These calculated values have been blurred a little, so none is exact

At the approximate HSE06 level, Ba on Hf's site next to Nb on Hf's site in monoclinic HfO2 (remark: the host may rearrange around Ba_Hf–Nb_Hf(+1)) shows a ε(+1/-1) above the valence band maximum of 1.4 eV. According to approximate HSE06, the Al vacancy in α-Al2O3 (remark: v_Al can rearrange into a lower defect) has a position of the -1/-2 level above the VBM of 1.78 eV.